Surrogate-model predictions

| formula | method | remark | work of separation [J m⁻²] |
|---|---|---|---|
| LiTaO3 (11−20)/NiAl (110) interface | ML-estimated r²SCAN+rVV10 | this method failed a lab check: a work of adhesion's change between two substrates | 1 |